Estimated by a model fitted to DFT

Within ML-estimated HSE06, interstitial O and one Na atom in place of a host Hf atom on neighbouring sites in monoclinic HfO2 (P21/c) (remark: shallow levels aren't counted) is found to have a ε(-3/-5) − E_V of 3.2 eV. Substitutional lithium on the boron sublattice paired with a chromium interstitial in BN (F-43m) was studied in estimated HSE06 (remark: shallow levels aren't counted), where its +1/0 thermodynamic level (from VBM) equals 1.03 eV. Within ML-estimated HSE06, Fe on Mg's site next to P on O's site in MgO (Fm-3m) (remark: shallow levels aren't counted) is found to have a transition level above valence band (+3/+2) of 0.75 eV. Within ML-estimated HSE, a complex of interstitial vanadium and a Ga antisite on the Zn site in InGaZnO4 (P2/m) (an ordered alloy) (remark: shallow levels aren't counted) is found to have a double donor level (2+/+) above E_v of 2.36 eV. The 1NN complex of one Se atom in place of a host O atom with Fe occupying one Si site in α-quartz SiO2 was studied in surrogate HSE06 (remark: shallow levels aren't counted), where its location of ε(+2/+1) above the valence band edge equals 0.85 eV. Within ML-predicted HSE06, the O vacancy next to a Ni_i interstitial in tetragonal SrTiO3 (I4/mcm) (remark: shallow levels aren't counted) is found to have a transition level above valence band (+3/+2) of 2.78 eV. A C_i interstitial paired with a Co_i interstitial in C (Fd-3m) was studied in estimated HSE06 (remark: shallow levels aren't counted), where its transition level above valence band (+1/0) equals 2.39 eV. Within ML-predicted HSE06, zinc in place of one gallium atom beside rhenium on the gallium site in zinc-blende GaP (remark: shallow levels aren't counted) is found to have a transition level above valence band (0/-1) of 1.31 eV. Within estimated HSE06, the nearest-neighbour pair of one Co atom in an interstitial position and substitutional Zr on the In site in bixbyite In2O3 (Ia-3) (remark: shallow levels aren't counted) is found to have a ε(+3/+2) above the valence band maximum of 1.56 eV. Within ML-estimated HSE06, Re at a site normally held by Al in the first coordination shell of Ge at a site normally held by Al in w-AlN (remark: shallow levels aren't counted) is found to have a thermodynamic charge transition level (-1/-2) from the valence band of 5.07 eV. The Ta_La-Zr_La complex in rhombohedral perovskite LaAlO3 was studied in estimated HSE06 (remark: shallow levels aren't counted), where its transition level above valence band (+2/+1) equals 4.37 eV. Within surrogate HSE06, the Hf_Ge-Mg_Ge pair in α-quartz GeO2 (P3121) (remark: shallow levels aren't counted) is found to have a (+1/0) level measured from the valence band maximum of 0.8 eV. Within surrogate HSE06, the Ag-on-Ge substitution directly beside B substituting for Ge in germanium (remark: shallow levels aren't counted) is found to have a -1/-2 charge-state transition energy above the VBM of 0.44 eV. Within estimated HSE06, a vacant Zn site directly beside the Ni interstitial in zinc-blende ZnSe (F-43m) (remark: shallow levels aren't counted) is found to have a (0/-1) level measured from the valence band maximum of 1.12 eV. Within ML-estimated HSE06, the H_i defect and one Ta atom in place of a host Ga atom side by side in wurtzite GaN (remark: shallow levels aren't counted) is found to have a ε(+3/+1) − E_V of 1.63 eV. Within ML-predicted HSE06, the Au_C-V_Si pair in 3C-SiC (F-43m) (remark: shallow levels aren't counted) is found to have a transition level for -1/-2 relative to the VBM of 1.92 eV. The Se_N-Si_N complex in β-Si3N4 was studied in surrogate HSE06 (remark: shallow levels aren't counted), where its thermodynamic charge transition level (+2/0) from the valence band equals 2.62 eV. As at a Ti site next to Te at an O site in anatase (TiO2) was studied in ML-estimated HSE06 (remark: shallow levels aren't counted), where its energy of the +8/+7 transition above the valence band top equals 0.36 eV. Within ML-estimated HSE06, the Mg_B-Si_As pair in zinc-blende BAs (remark: shallow levels aren't counted) is found to have a E(-1/-2) − E_VBM of 0.72 eV. Within ML-estimated HSE06, the nearest-neighbour pair of one Ba atom in place of a host Sn atom and Si on the Sn sublattice in rutile SnO2 (remark: shallow levels aren't counted) is found to have a transition level above valence band (+2/+1) of 0.18 eV. Carbon in place of one oxygen atom paired with substitutional antimony on the zirconium sublattice in monoclinic ZrO2 was studied in ML-estimated HSE06 (remark: shallow levels aren't counted), where its (-1/-3) level measured from the valence band maximum equals 4.52 eV. Within ML-predicted HSE06, Mo at a site normally held by Ga in the first coordination shell of one Ta atom in place of a host Ga atom in beta-Ga2O3 (C2/m) (remark: shallow levels aren't counted) is found to have a transition level above valence band (+1/0) of 3.89 eV. The Na_Hf-Si_Hf pair in HfZrO4 (Pc) (an ordered alloy) was studied in estimated HSE06 (remark: shallow levels aren't counted), where its -1/-3 charge-state transition energy above the VBM equals 1.81 eV. Within ML-predicted HSE06, Cu on Ce's site next to Mg on Ce's site in fluorite CeO2 (remark: shallow levels aren't counted) is found to have a -2/-3 thermodynamic level (from VBM) of 1.46 eV.